Surrogate-model predictions for real and hypothetical materials (not calculations):

compound, method, remark, barrier height for electrons going from Al₀.₈₇₅Ga₀.₁₂₅As to GaAs₀.₄₃₇₅P₀.₅₆₂₅ [eV]
"interface of AlₓGa₁₋ₓAs (x = 0.875) with GaAs₁₋ₓPₓ (x = 0.5625), coherently strained to (001)-oriented InP", ML-HSE06+SOC, this method failed a lab check, -0.17